Machine-learning estimates for materials that may not exist.

Compound, Symmetry, Case, Functional, Remark, Result
La2Si2O7(01-1) surface, "P-1, #2", from the bulk band edges, ML-HSE, -, ionization potential (IP) 7.90 eV
crystalline Mo3HfN4/a-SiO2 stack, -, -, ML-r²SCAN, a learned potential made the glass, work of adhesion W_ad for rigid separation 1.08 J/m²
TaVB2, "Pmc21, #26", -, ML-r²SCAN, -, plasma frequency ω_p 3.53 eV
Li2PaSe3, "Immm, #71", -, ML-r²SCAN+rVV10, -, m_h* 14.3 m_e
inverse spinel NiGa2O4(010) surface, "Imma, #74", -, ML-r²SCAN+U, -, ionization potential (IP) 6.74 eV
Na24Hf12AsN23, "P31m, #157", "neutral N vacancy (V_N), N-rich", ML-r²SCAN, -, formation enthalpy 3.12 eV
amorphous Al41Si22Y21B16 oxide, -, -, ML-r²SCAN+rVV10, a learned potential made the glass, mass density 3.29 g/cm3
Ba2Sr3Ca4, C2/m, -, ML-r²SCAN, -, plasma frequency ω_p 1.77 eV
WAs14O24, P1, -, ML-r²SCAN, -, CBM effective mass 9.8 m_e
CdScF6, "Amm2, #38", -, ML-r²SCAN+U and PBEsol+U, -, ε_inf 3.70
MnSe2O6F2, "P-3, #147", -, ML-r²SCAN+U+rVV10, without LO-TO splitting, maximum zone-center phonon frequency (no LO-TO splitting) 918 cm⁻¹
TiC (100)/monolayer MoSi2N4, -, -, ML-r²SCAN+rVV10, -, work of adhesion W_adh for rigid separation 0.39 J/m²
CePdFe(10-12) surface, "P63/mmc, #194", -, ML-RPBE, -, DFT-RPBE adsorption energy E_ads of H -0.49 eV
B13C2 (0001) with a TaS2 (0001) overlayer, -, -, ML-r²SCAN+rVV10, this method failed a lab check, work of separation 1.87 J/m²
Fe2(OH)3Cl, "P21/c, #14", -, ML-r²SCAN, without LO-TO splitting, maximum zone-center phonon frequency (no LO-TO splitting) 3666 cm⁻¹
Eu3Si6O9N4, "P3, #143", -, ML-r²SCAN, -, bulk modulus K 95 GPa